# Output of a DFT surrogate for real and hypothetical materials (not calculations)

According to ML-DFT (r2SCAN), the (001) surface of Rh2FeGa3 (space group Cm) has an E_surf of 1.4 J/m2.
According to ML-r2SCAN+rVV10 with HSE06 band edges, single-layer h-BN/ZrSiSe (remark: this method failed a lab check) has a barrier height ΦBn of 3.8 eV.
At the ML-hybrid DFT (HSE06) level, a vacant radium site in O8 P2 Ra1 Zr1 (space group C2/m, #12) (remark: further charges may be stable) shows a (0/-) charge transition level above the VBM of 0.8 eV.
According to ML-DFT (r2SCAN), La3 Ti4 Zn4 (space group Immm, #71) (remark: without LO-TO splitting) has a top zone-centre optical mode of 225 1/cm.
At the ML-DFT (r2SCAN) level, the (01-15) surface of CsKSn2O3 (space group R-3m) shows a VBM depth below vacuum of 3.1 eV.
According to ML-DFT (r2SCAN), O8 Sn1 Ti1 Zr2 (space group P3c1, #158) has a r2SCAN-calculated ε_inf of 5.1.
According to ML-DFT (r2SCAN), Co1 Ga1 Mn1 Ni1 (space group I-4m2, #119) has a shear modulus G of 87 GPa.
At the ML-DFT (r2SCAN) level, Ti0.39C0.07N0.3H0.24 glass (mass density 1.886 g cm⁻³) (remark: a learned potential made the glass) shows a zero-frequency dielectric constant of 18.
According to ML-DFT (r2SCAN), amorphous Si35Al35Ta30 oxide (remark: a learned potential made the glass) has a ΔE_form of -3.0 eV per atom.
According to ML-DFT (r2SCAN), a dilute Fe impurity in elemental selenium (space group P63/mmc, #194) has a dissolution energy from the elemental solute of -0.2 eV.
At the ML-DFT (r2SCAN) level, Cu1 Ni1 Ti6 (space group P-31c, #163) shows an estimated Eg of 0.0 eV.
According to ML-DFT (r2SCAN), Ca1 Pd2 Sn2 (013) (space group Pnma, #62) has a work function φ of 3.9 eV.
According to ML-r2SCAN+rVV10, Bi1 O6 Rh1 Ti1 (space group P4mm, #99) has a formation enthalpy of -1.7 eV per atom.
According to ML-DFT (r2SCAN), Au2 Bi1 Ca6 Mg2 (space group C2/m, #12) (remark: without LO-TO splitting) has a top zone-centre optical mode of 228 1/cm.
According to ML-r2SCAN+rVV10, zirconium hafnium oxynitride glass (Hf/(Zr+Hf) = 0.16, N/(N+O) = 0.24) (remark: a learned potential made the glass) has a per-atom formation energy of -3.2 eV per atom.
According to ML-DFT (r2SCAN), Cr1 Ga2 Pd2 (space group I4/mmm, #139) has a compression modulus of 138 GPa.